Estimated by a model fitted to DFT

## cubic Sr$_{3}$SnO(100) on top of fcc Co(111)
surrogate r2SCAN+rVV10 results
ideal work of separation: 1.98 J/m^2

## Imma Zn2SnO4(001) [spinel (100)] on P3121 BaZnO2(01-12)
surrogate r2SCAN+rVV10 results
ideal work of separation: 1.94 J/m^2

## P42/mnm Ti2N(210) on P63/mmc MoTe2(0001)
surrogate r2SCAN+rVV10 results
remark: this method failed a lab check: work of separation
ideal work of separation: 1.51 J/m^2

## fcc Ni(111) on top of monoclinic NbAs$_{2}$(001)
surrogate r2SCAN+rVV10 results
ideal work of separation: 3.69 J/m^2

## orthorhombic Ti$_{3}$B$_{4}$(001) on top of β-Ta$_{2}$N(10-10)
surrogate r2SCAN+rVV10 results
ideal work of separation: 3.49 J/m^2

## hexagonal Tc(10-11) on top of orthorhombic Al$_{2}$TiO$_{5}$(010)
surrogate r2SCAN+rVV10 results
remark: this method failed a lab check: work of separation
ideal work of separation: 1.49 J/m^2

## Fm-3m CoSi2(110) on P42/mnm IrO2(110)
surrogate r2SCAN+rVV10 results
ideal work of separation: 3.11 J/m^2

## rhombohedral PtTe(0001) on top of cubic ScPd$_{3}$(110)
surrogate r2SCAN+rVV10 results
ideal work of separation: 1.89 J/m^2

## fcc Ag(100) on top of hexagonal Sr(10-11)
surrogate r2SCAN+rVV10 results
ideal work of separation: 1.53 J/m^2

## cubic LaSe(100) on top of tetragonal YB$_{4}$(001)
surrogate r2SCAN+rVV10 results
ideal work of separation: 2.44 J/m^2

## cubic InAs(110) on top of orthorhombic BiInO$_{3}$(010)
surrogate r2SCAN+rVV10 results
ideal work of separation: 1.17 J/m^2

## 1T-PtTe$_{2}$(0001) on top of CaFe2O4-type SrY$_{2}$O$_{4}$(001)
surrogate r2SCAN+rVV10 results
remark: this method failed a lab check: work of separation
ideal work of separation: 0.53 J/m^2

## hexagonal PbI$_{2}$(0001) on top of perovskite KMgH$_{3}$(110)
surrogate r2SCAN+rVV10 results
ideal work of separation: 0.19 J/m^2

## tetragonal NbP(001) on top of tetragonal FeF$_{2}$(001)
surrogate r2SCAN+rVV10 results
remark: this method failed a lab check: work of separation
ideal work of separation: 2.55 J/m^2

## C2/m NbSb2(10-1) on Pm-3n Nb3Sn(100)
surrogate r2SCAN+rVV10 results
ideal work of separation: 2.43 J/m^2

## quartz-structured SiO$_{2}$(0001)–Bi(0001) interface
surrogate r2SCAN+rVV10 results
remark: this method failed a lab check: a work of adhesion's change between two substrates
ideal work of separation: 0.22 J/m^2

## hexagonal WC(11-20) on top of cubic ScSb(100)
surrogate r2SCAN+rVV10 results
ideal work of separation: 2.25 J/m^2

## Ti-ended Ti$_{2}$SnC(0001)–Au(001) interface
surrogate r2SCAN+rVV10 results
remark: this method has passed no lab check, and failed one on pairs that react
ideal work of separation: 4.34 J/m^2

## monoclinic Ni$_{3}$Sn$_{4}$(100) on top of aragonite-type LaBO$_{3}$(100)
surrogate r2SCAN+rVV10 results
remark: this method failed a lab check: work of separation
ideal work of separation: 1.26 J/m^2

## Pnma GeS(001) on R-3m KBiS2(11-20)
surrogate r2SCAN+rVV10 results
ideal work of separation: 0.33 J/m^2

## P63/mmc WB2(10-12) on I41/amd YPO4(110)
surrogate r2SCAN+rVV10 results
remark: this method failed a lab check: work of separation
ideal work of separation: 0.95 J/m^2

## I4/mmm WSi2(001) on P21/m ZrTe3(001)
surrogate r2SCAN+rVV10 results
ideal work of separation: 0.94 J/m^2

## MgO(100) deposited on RbLaS2(10-14)
surrogate r2SCAN+rVV10 results
ideal work of separation: 0.51 J/m^2

## Y(0001) on WB(110) (α-MoB structure)
surrogate r2SCAN+rVV10 results
remark: this method has passed no lab check, and failed one on pairs that react
ideal work of separation: 3.57 J/m^2

## tetragonal MnGa(001) on top of cubic BaZrO$_{3}$(100)
surrogate r2SCAN+rVV10 results
remark: this method failed a lab check: work of separation
ideal work of separation: 1.32 J/m^2

## hexagonal TiSe(10-10) on top of half-Heusler YPtSb(100)
surrogate r2SCAN+rVV10 results
remark: this method failed a lab check: work of separation
ideal work of separation: 1.64 J/m^2

## hexagonal CrSb(10-10) on top of cubic HfW$_{2}$(100)
surrogate r2SCAN+rVV10 results
ideal work of separation: 3.68 J/m^2

## P21/m HfS3(001) on Fm-3m SrF2(111)
surrogate r2SCAN+rVV10 results
ideal work of separation: 0.29 J/m^2

## trigonal Ge$_{2}$Sb$_{2}$Te$_{5}$(0001) on top of tetragonal Cs$_{2}$HgO$_{2}$(001)
surrogate r2SCAN+rVV10 results
ideal work of separation: 0.21 J/m^2

## C2/m Nb2Se(001) on P2/c MgWO4(110)
surrogate r2SCAN+rVV10 results
remark: this method failed a lab check: work of separation
ideal work of separation: 0.78 J/m^2

## cubic LaPb$_{3}$(110) on top of cubic ScNiSb(110)
surrogate r2SCAN+rVV10 results
remark: this method failed a lab check: work of separation
ideal work of separation: 1.44 J/m^2

## rhombohedral La$_{4}$Ti$_{3}$O$_{12}$(0001) on top of ilmenite-type CaSnO$_{3}$(0001)
surrogate r2SCAN+rVV10 results
ideal work of separation: 1.99 J/m^2